Calculated results with some random noise added

Calculations on one Mg atom in place of a host Si atom immediately neighbouring the V_O defect in α-quartz SiO2 with approximate HSE06 yield a binding energy (positive if they attract) (Mg_Si(-1) + v_O(+2) → Mg_Si–v_O(+1)) of 4.24 eV.
Calculations on a Ti_Hf substitution next to a lithium atom at an interstitial site in monoclinic HfO2 with approximate HSE06 yield an association energy for Ti_Hf(+1) + Li_i(+1) → Ti_Hf–Li_i(+2) of 0.61 eV.
With approximate HSE06, we obtain for the 1NN complex of a single Zn atom replacing In with the Zn_In substitutional defect in ZB InP (remark: the host may rearrange around Zn_In–Zn_In(0)) a binding energy of the pair in charge state 0 of 0.53 eV.
With approximate HSE06, we obtain for Ge on Y's site next to Zr on Y's site in cubic Y2O3 [Ia-3] a binding energy of the -1 complex of 0.98 eV.
With approximate HSE06, we obtain for an extra, interstitial H atom beside a missing Sn atom in cassiterite (SnO2) (remark: the host may rearrange around v_Sn–H_i(0); v_Sn–H_i can rearrange into a lower defect; v_Sn(0) can rearrange into a lower defect; the host may rearrange around v_Sn(0); v_Sn can rearrange into a lower defect) a charge-neutral pair binding energy of 2.86 eV.
Calculations on Ge on Al's site next to Hf on Al's site in α-Al2O3 with approximate HSE06 yield a charge-neutral pair binding energy of 2.63 eV.
With approximate HSE06, we obtain for the nearest-neighbour configuration of substitutional Ti on the In site and a single N atom replacing O in cubic In2O3 a binding energy (positive if they attract) (N_O(+1) + Ti_In(+1) → N_O–Ti_In(+2)) of 0.44 eV.
With approximate HSE06, we obtain for the nearest-neighbour pair of one Hf atom in place of a host Si atom and a vacant N site in β-Si3N4 a reaction energy gain for Hf_Si(0) + v_N(0) → Hf_Si–v_N(0) of 1.98 eV.
With approximate HSE06, we obtain for the 1NN complex of N at a site normally held by O with Al substituting for Zr in Hf0.5Zr0.5O2 in hafnia's polar orthorhombic form, with Hf and Zr in alternate (001) planes (remark: the host may rearrange around Al_Zr–N_O(+4); the host may rearrange around N_O(+5); N_O(+5) may not be converged) a binding energy of the pair in charge state +4 of 2.75 eV.
Calculations on Be on C's site next to Be on C's site in diamond with approximate HSE06 yield a binding energy of the complex formed via Be_C(-1) + Be_C(-1) → Be_C–Be_C(-2) of 2.46 eV.
With approximate HSE06, we obtain for a Ga_Ge substitution beside Ga in place of one Ge atom in diamond-cubic Ge [Fd-3m] a binding energy (positive if they attract) (Fermi level at mid-gap) of -0.47 eV.
With approximate HSE06, we obtain for magnesium replacing a copper atom next to substitutional zinc on the copper sublattice in cuprite Cu2O (remark: the host may rearrange around Mg_Cu–Zn_Cu(0)) a binding energy of the 0 complex of 1.18 eV.
With approximate HSE06, we obtain for Se on Si's site next to Sn on Si's site in silicon a binding energy of the pair in charge state 0 of 0.3 eV.
With approximate HSE06, we obtain for the N_O-V_O pair in monoclinic Ga2O3 a binding energy with pair and constituents neutral of 1.38 eV.
With approximate HSE06, we obtain for Ga on the Si sublattice in the first coordination shell of B substituting for Ge in SiGe, ordered as zinc blende (the real alloy is random) a binding energy at E_F = the conduction band's bottom of -0.15 eV.
With approximate HSE06, we obtain for the Ga-on-Si substitution immediately neighbouring substitutional P on the Si site in 4H-SiC [P63mc] a binding energy (Fermi level at mid-gap) of 0.69 eV.
Calculations on Cl on Se's site next to Mo on W's site in 2H-WSe2 with approximate HSE06 yield a pair binding energy (Cl_Se(0) + Mo_W(0) → Cl_Se–Mo_W(0)) of 0.23 eV.
Calculations on Fe at a site normally held by Ga next to the P-on-N substitution in wurtzite GaN [P63mc] with approximate HSE06 yield a binding energy (positive if they attract) (Fe_Ga(0) + P_N(0) → Fe_Ga–P_N(0)) of -0.08 eV.
Calculations on the nearest-neighbour configuration of Zr on the La sublattice and one Ge atom in place of a host La atom in A-type La2O3 with approximate HSE06 yield a binding energy (positive if they attract) (Ge_La(+1) + Zr_La(+1) → Ge_La–Zr_La(+2)) of 0.36 eV.
With approximate HSE06, we obtain for a single Li atom replacing Mg with the V_Mg defect as its nearest neighbour in MgO [Fm-3m] a stabilization energy of the pair in Li_Mg(-1) + v_Mg(-2) → Li_Mg–v_Mg(-3) of -0.87 eV.
Calculations on Ga on the Sb site paired with Ga substituting for Sb in zinc-blende GaSb with approximate HSE06 (remark: Ga_Sb(0) may not be converged) yield a binding energy with the Fermi level at the valence band's top of -0.25 eV.
Calculations on the In vacancy next to interstitial H in crystalline InGaZnO4, with Ga and Zn ordered in rows with approximate HSE06 (remark: the host may rearrange around v_In–H_i(0); the host may rearrange around v_In(0)) yield a binding energy, neutral complex from neutral partners of 3.67 eV.
Calculations on a nearest-neighbor pair of a vacancy on the Sc site and substitutional F on the O sublattice in bixbyite Sc2O3 with approximate HSE06 (remark: the host may rearrange around F_O–v_Sc(+1)) yield a pair binding energy at total charge +1 of 0.66 eV.
Calculations on the As_Ga-V_Ga complex in ZB GaAs with approximate HSE06 (remark: As_Ga–v_Ga can rearrange into a lower defect; v_Ga can rearrange into a lower defect) yield an energy released by the reaction As_Ga(+1) + v_Ga(-2) → As_Ga–v_Ga(-1) of 1.63 eV.